A fitted model's guesses

* Si0.96875Sn0.03125/Si0.75Ge0.25 on Si0.21875Ge0.78125(110): ML-HSE06 with spin–orbit coupling (remark: this method failed a lab check) barrier height for electrons going from Si₀.₉₆₈₇₅Sn₀.₀₃₁₂₅ to Si₀.₇₅Ge₀.₂₅ 0.11 eV
* InP/Zn0.8125Mg0.1875S0.25Te0.75 on InP(001): ML-HSE06 with spin–orbit coupling (remark: this method failed a lab check) barrier height for electrons going from InP to Zn₀.₈₁₂₅Mg₀.₁₈₇₅S₀.₂₅Te₀.₇₅ 0.74 eV